Rough figures, taken from calculations and perturbed at random

The interstitial C atom with charge +4 in TiO2 (space group I41/amd) (anatase) was studied in approximate HSE06, where its energy barrier for diffusion (excluding formation) (in all three dimensions) equals 1.12 eV. C at a site normally held by Ge with an extra F atom between lattice sites as its nearest neighbour in diamond-cubic Ge (space group Fd-3m) was studied in approximate HSE06, where its binding energy (positive if they attract) (Fermi level at the valence band's top) equals 0.05 eV. The nearest-neighbour pair of a vacancy left by a missing Si atom and substitutional Ge on the Si site in α-quartz SiO2 (space group P3221) was studied in approximate HSE06 (remark: Ge_Si–v_Si(-4) has rearranged away from the named sites; Ge_Si–v_Si(-4) may not be converged; Ge_Si–v_Si can rearrange into a lower defect; v_Si(-4) may not be converged), where its binding energy (Fermi level at the conduction band's bottom) equals -0.15 eV. Within approximate HSE06, Al on Si's site next to La on Hf's site in hafnon, HfSiO4 (remark: Al_Si–La_Hf can rearrange into a lower defect) is found to have a binding energy (positive if they attract) (Al_Si(0) + La_Hf(0) → Al_Si–La_Hf(0)) of 0.01 eV. Within approximate HSE06, the V_Se-V_W pair in bulk 2H-WSe2 (remark: the host may rearrange around v_Se–v_W(-2)) is found to have a binding energy of the -2 complex of 1.87 eV. Be on B's site next to Mg on B's site in h-BN was studied in approximate HSE06 (remark: the host may rearrange around Be_B–Mg_B(+1)), where its defect-pair binding energy for Be_B(0) + Mg_B(+1) → Be_B–Mg_B(+1) equals 1.02 eV. Within approximate HSE06, a complex of As replacing a Si atom and a Se atom occupying a Si site in diamond cubic Si (space group Fd-3m) (remark: at or just beyond a band edge in HSE06) is found to have a transition level above valence band (+2/+1) of 0.13 eV. Within approximate r2SCAN, the Na_Ca–V_Ca complex in the -3 charge state in CaF2 (space group Fm-3m) (fluorite-type) (remark: The guest and the vacancy have formal charges of one sign, so they may repel, and be kept together only by the definition) is found to have a long-range migration barrier (in all three dimensions) of 2.48 eV. F(O) diffusing via V(O) carrying total charge +1 in GeO2 (space group P3121) (α-quartz) was studied in approximate HSE06, where its migration enthalpy (in all three dimensions) equals 3.3 eV. Zr_i^+2 in orthorhombic YF3 (unpaired electrons: 2) was studied in approximate HSE06 (remark: If the spin changes on the way, to 0 unpaired electrons, the barrier in r2SCAN could be as low as 1.15 eV, or lower if opposite spins part; If the spin changes on the way, to 0 unpaired electrons, the barrier in HSE06 could be as low as 1.09 eV, or lower if opposite spins part), where its rate-limiting migration barrier (along [0 1 0]) equals 1.08 eV. C on O's site next to Si on Al's site in alpha-Al2O3 was studied in approximate HSE06, where its stabilization energy of the pair in C_O(-2) + Si_Al(+1) → C_O–Si_Al(-1) equals 1.86 eV. Ti on Hf's site in HfO2 (space group Pca21) was studied in approximate HSE06, where its transition level above valence band (+1/0) equals 1.04 eV. Ga replacing a Sn atom next to a Ga atom occupying a Sn site in alpha-SnO (space group P4/nmm) was studied in approximate HSE06, where its binding energy with pair and constituents neutral equals 0.82 eV. Within approximate HSE06, the Cl_Te-Cl_Te pair in zinc-blende CdTe (space group F-43m) (remark: the host may rearrange around Cl_Te–Cl_Te(0)) is found to have a neutral complex dissociation energy of 0.18 eV. A complex of a single Ge atom replacing In and one N atom in place of a host O atom at nearest-neighbour separation in bixbyite In2O3 (space group Ia-3) was studied in approximate HSE06 (remark: the host may rearrange around Ge_In–N_O(+5); Ge_In–N_O(+5) may not be converged; N_O(+5) may not be converged), where its pair binding energy for a Fermi level at the host's own trapped hole's level equals -0.99 eV. Within approximate HSE06, Mg on In's site next to N on P's site in ZB InP is found to have an energy gain upon Mg_In(-1) + N_P(0) → Mg_In–N_P(-1) of -0.04 eV. Within approximate HSE06, Ga on Sb's site next to Si on Sb's site in zinc-blende GaSb (remark: Ga_Sb(0) may not be converged) is found to have a binding energy (positive if they attract) (Ga_Sb(0) + Si_Sb(-1) → Ga_Sb–Si_Sb(-1)) of -0.12 eV. Within approximate HSE06, P on the C site paired with interstitial C in 4H-SiC (space group P63mc) is found to have a Fermi-level-dependent binding energy at the conduction band's bottom of 1.15 eV. Within approximate HSE06, interstitial C immediately neighbouring Sn substituting for C in cubic diamond (C) (remark: Sn_C–C_i(-2) may not be converged) is found to have a complex binding energy for total charge -2 of 3.16 eV. Sc on Ti's site next to a vacancy of Sr in tetragonal SrTiO3 (space group I4/mcm) was studied in approximate HSE06 (remark: sensitive to the host's soft mode; the perfect host can distort, which the reference lacks; the host may rearrange around Sc_Ti–v_Sr(0)), where its transition level for 0/-3 relative to the VBM equals 0.7 eV. Diffusing Pd interstitials in charge state 0 in AlAs (space group F-43m) (zinc-blende) was studied in approximate r2SCAN (remark: The lowest form's or the saddle's largest moves, in the smaller cell and then in HSE06, add up to over 0.8 Å, so HSE06's value is less sure), where its migration barrier (in all three dimensions) equals 0.23 eV. Within approximate HSE06, Al at a site normally held by Si as a nearest neighbour of N occupying one O site in orthorhombic Si2N2O is found to have a position of the 0/-1 level above the VBM of 1.61 eV. Within approximate HSE06, the F_O-V_O complex in rhombohedral LaAlO3 is found to have a transition level above valence band (+2/+1) of 4.23 eV. Within approximate HSE06, the nearest-neighbour pair of Al at a site normally held by Zr and Hf substituting for Zr in monoclinic ZrO2 (remark: the host may rearrange around Al_Zr–Hf_Zr(+1); the host may rearrange around Al_Zr(+1)) is found to have a binding energy associated with Al_Zr(+1) + Hf_Zr(0) → Al_Zr–Hf_Zr(+1) of 0.13 eV. Within approximate HSE06, O at a site normally held by As in the first coordination shell of Cu at a site normally held by Ga in ZB GaAs is found to have a (0/-1) level measured from the valence band maximum of 0.12 eV. The first-neighbour pair formed by a single S atom replacing As and the Ga vacancy in CuAu-I ordered InGaAs2 (space group P-4m2) (an ordered alloy) was studied in approximate HSE06 (remark: S_As–v_Ga(0) may not be converged), where its (0/-1) level measured from the valence band maximum equals 0.33 eV. La on Zr's site next to Mg on Hf's site in Hf0.5Zr0.5O2 in hafnia's polar orthorhombic form, with Hf and Zr in alternate (001) planes was studied in approximate HSE06 (remark: the host may rearrange around La_Zr–Mg_Hf(-1); the host may rearrange around Mg_Hf(0)), where its reaction energy gain for La_Zr(-1) + Mg_Hf(0) → La_Zr–Mg_Hf(-1) equals 0.92 eV. In migration by the interstitial mechanism in MoS2 (space group P63/mmc) (bulk 2H, charge +1) was studied in approximate r2SCAN (remark: r2SCAN's barrier changed by -0.25 eV from the smaller supercell to the larger, so it may not be converged in the cell's size), where its migration barrier (within the (0 0 1) plane) equals 1.14 eV. Within approximate HSE06, an extra H atom between lattice sites and a vacancy on the Si sublattice side by side in zinc-blende SiGe (space group F-43m) (an ordered alloy) is found to have a neutral complex dissociation energy of 2.33 eV. Within approximate HSE06, an O vacancy beside Zn at a Ga site in crystalline InGaZnO4, with Ga and Zn ordered in rows is found to have an energy gain upon Zn_Ga(-1) + v_O(0) → Zn_Ga–v_O(-1) of 0.19 eV. Be substituting for Al paired with a Li_Al substitution in w-AlN was studied in approximate HSE06, where its binding energy (positive if they attract) (Fermi level at the conduction band's bottom) equals -1.25 eV. Within approximate HSE06, the 1NN complex of one In atom in place of a host Sn atom with N occupying one O site in rutile SnO2 is found to have a binding energy when E_F lies at mid-gap of 0.42 eV.